Within ML-DFT (r2SCAN), a dilute Ga dopant in face-centered cubic Rh is found to have a heat of solution from its element of -1.23 eV.
NbNi3 on Ge(110) was studied in ML-r2SCAN with HSE06 band edges (remark: this method failed a lab check), where its electron barrier equals 0.51 eV.